Estimates from a network trained on simulations for materials that may not exist (not simulated directly)

Task: estimate the ML-HSE06+SOC result for the GaAs₀.₆₂₅Sb₀.₃₇₅–In₀.₄₃₇₅Al₀.₅₆₂₅As₀.₄₃₇₅P₀.₅₆₂₅ heterointerface (substrate: InP(001)).
Answer: predicted band gap of the first layer 0.6 eV

Task: estimate the ML-HSE06+SOC result for the GaAs₀.₃₁₂₅P₀.₆₈₇₅–In₀.₀₆₂₅Al₀.₉₃₇₅As heterointerface (substrate: AlP(001)).
Answer: predicted band gap of the first layer 2.0 eV

Task: estimate the ML-HSE06+SOC result for the In₀.₁₂₅Ga₀.₈₇₅As₀.₆₂₅P₀.₃₇₅–AlSb heterointerface (substrate: GaAs(110)).
Answer: predicted band gap of the first layer 1.5 eV

Task: estimate the ML-HSE06+SOC result for the MgS₀.₈₁₂₅Se₀.₁₈₇₅–GaAs heterointerface (substrate: ZnSe(001)).
Answer: predicted band gap of the first layer 4.2 eV

Q: What does ML-HSE06+SOC give for the InAs₀.₇₅P₀.₂₅–Al₀.₅Ga₀.₅As₀.₄₃₇₅Sb₀.₅₆₂₅ heterointerface (substrate: In₀.₂₅Al₀.₇₅Sb(001))?
A: The predicted band gap of the first layer is 0.25 eV.

Q: What does ML-HSE06+SOC give for Ge/Al0.0625Ga0.9375As on In0.25Al0.75P(001)?
A: The predicted band gap of the first layer is 0.7 eV.

Task: estimate the ML-HSE06+SOC result for the GaAs₀.₆₂₅Sb₀.₃₇₅–In₀.₈₁₂₅Ga₀.₁₈₇₅As₀.₆₂₅Sb₀.₃₇₅ heterointerface (substrate: GaSb(001)).
Answer: predicted band gap of the first layer 0.25 eV

Task: estimate the ML-HSE06+SOC result for CdS/In0.375Ga0.625As0.0625Sb0.9375 on InAs(001).
Answer: predicted band gap of the first layer 1.8 eV